According to ML-HSE06 + SOC, In0.25Ga0.75Sb/In0.4375Ga0.5625As0.25Sb0.75 on InP(001) (remark: this method failed a lab check) has a band offset CBM(In0.4375Ga0.5625As0.25Sb0.75) − CBM(In0.25Ga0.75Sb) of -0.2 eV.

At the ML-HSE06 + SOC level, the In0.75Al0.25As0.5625P0.4375/Hg0.1875Zn0.125Cd0.25Mg0.4375S0.75Se0.25 heterojunction, (001) orientation, at the in-plane lattice constant of ZnSe (remark: this method failed a lab check) shows a band offset CBM(Hg0.1875Zn0.125Cd0.25Mg0.4375S0.75Se0.25) − CBM(In0.75Al0.25As0.5625P0.4375) of -0.3 eV.

At the ML-HSE06 + SOC level, the InGaAs (68.75% In)/GaPSb (68.75% Sb) heterojunction, (001) orientation, at the in-plane lattice constant of InP (remark: this method failed a lab check) shows a band offset CBM(GaP0.3125Sb0.6875) − CBM(In0.6875Ga0.3125As) of 0.8 eV.

At the ML-HSE06 + SOC level, GaAs/GaAs0.5625P0.4375 on Al0.75Ga0.25As(001) (remark: this method failed a lab check) shows a band offset CBM(GaAs0.5625P0.4375) − CBM(GaAs) of 0.3 eV.

At the ML-HSE06 + SOC level, AlAs0.8125P0.1875/MgS on MgS(110) (remark: this method failed a lab check) shows a band offset CBM(MgS) − CBM(AlAs0.8125P0.1875) of 0.3 eV.

At the ML-HSE06 + SOC level, the In0.5625Ga0.4375As0.25P0.75/In0.125Al0.875P0.75Sb0.25 heterojunction, (001) orientation, at the in-plane lattice constant of GaAs (remark: this method failed a lab check) shows a band offset CBM(In0.125Al0.875P0.75Sb0.25) − CBM(In0.5625Ga0.4375As0.25P0.75) of 0.0 eV.

At the ML-HSE06 + SOC level, the In0.3125Ga0.6875As0.25Sb0.75/In0.1875Ga0.8125As0.375Sb0.625 heterojunction, (001) orientation, at the in-plane lattice constant of GaSb (remark: this method failed a lab check) shows a band offset CBM(In0.1875Ga0.8125As0.375Sb0.625) − CBM(In0.3125Ga0.6875As0.25Sb0.75) of -0.1 eV.

At the ML-HSE06 + SOC level, the InSb/AlAsP (12.5% P) heterojunction, (001) orientation, at the in-plane lattice constant of GaAs (remark: this method failed a lab check) shows a band offset CBM(AlAs0.875P0.125) − CBM(InSb) of 0.5 eV.

According to ML-HSE06 + SOC, In0.3125Ga0.6875As0.1875Sb0.8125/In0.4375Ga0.5625As0.375Sb0.625 on GaSb(001) (remark: this method failed a lab check) has a band offset CBM(In0.4375Ga0.5625As0.375Sb0.625) − CBM(In0.3125Ga0.6875As0.1875Sb0.8125) of -0.1 eV.

According to ML-HSE06 + SOC, the In0.75Ga0.25As0.75Sb0.25/In0.0625Al0.875Ga0.0625Sb heterojunction, (001) orientation, at the in-plane lattice constant of InAs (remark: this method failed a lab check) has a band offset CBM(In0.0625Al0.875Ga0.0625Sb) − CBM(In0.75Ga0.25As0.75Sb0.25) of 1.2 eV.

At the ML-HSE06 + SOC level, the AlGaN (6.25% Al)/In0.0625Al0.6875Ga0.25N heterojunction, (0001) orientation, at the in-plane lattice constant of AlN (remark: this method failed a lab check) shows a band offset CBM(In0.0625Al0.6875Ga0.25N) − CBM(Al0.0625Ga0.9375N) of 0.5 eV.

According to ML-HSE06 + SOC, the Al0.6875Ga0.3125P0.25Sb0.75/AlGaAs (93.75% Al) heterojunction, (001) orientation, at the in-plane lattice constant of GaAs (remark: this method failed a lab check) has a band offset CBM(Al0.9375Ga0.0625As) − CBM(Al0.6875Ga0.3125P0.25Sb0.75) of 0.1 eV.

At the ML-HSE06 + SOC level, the In0.1875Al0.3125Ga0.5P/AlGaP (62.5% Al) heterojunction, (001) orientation, at the in-plane lattice constant of GaP (remark: this method failed a lab check) shows a band offset CBM(Al0.625Ga0.375P) − CBM(In0.1875Al0.3125Ga0.5P) of -0.1 eV.

According to ML-HSE06 + SOC, the AlPSb (25% Sb)/Si heterojunction, (001) orientation, at the in-plane lattice constant of In0.9375Ga0.0625P (remark: this method failed a lab check) has a band offset CBM(Si) − CBM(AlP0.75Sb0.25) of -0.5 eV.

According to ML-HSE06 + SOC, In0.5Ga0.5Sb/InSb on CdTe(001) (remark: this method failed a lab check) has a band offset CBM(InSb) − CBM(In0.5Ga0.5Sb) of 0.0 eV.

At the ML-HSE06 + SOC level, the AlGaAs (75% Al)/In0.875Ga0.125As0.25P0.75 heterojunction, (001) orientation, at the in-plane lattice constant of InP (remark: this method failed a lab check) shows a band offset CBM(In0.875Ga0.125As0.25P0.75) − CBM(Al0.75Ga0.25As) of -0.5 eV.